Estimates, from a fitted model

Columns: ML-estimated temperature of fusion [K]; ML-estimated formation enthalpy [eV atom⁻¹]; ML-estimated room-temperature thermal conductivity [W/(m K)]
Dy2Br3Cl3 is 1036 -2.40 1.29
Na3HoF6 is 1178 -3.58 2.56
GeI8K3Pr is 752 -1.34 0.292
NaPCO is 718 -0.83 3.31
La3Si5 is 1763 -0.75 12.7
AlFeS3 is 1267 -0.95 3.15
iron(III) iodide is 619 -0.30 1.11
KCuBr3 is 674 -1.12 0.72
monoclinic TbV3O9 [C2/m] is 1371 -2.74 3.00
europium(III) iodide is 841 -1.50 0.95
Ba3Bi6PbO13 is 1179 -1.75 0.92
ZnCo is 1321 -0.11 43.7
Li8Tb2IrO9 is 1484 -2.39 2.81
Al2BaSe8Si2 is 1234 -1.11 0.74
Cs5TiNdCl12 is 819 -2.27 0.452
LaCu is 972 -0.15 20.1
ScGePd2 is 1670 -0.92 9.8
Gd26Pt8In9 is 1495 -0.82 3.83
ErKSn is 1372 -0.52 1.67
CaGe0.8Si0.2 is 1493 -0.63 7.6
Sc3S is 1934 -1.10 6.3
La2PtSe4 is 1775 -1.68 1.09
Zr5B3 is 2194 -0.65 23.3
NiTi2O5 is 1894 -2.77 3.89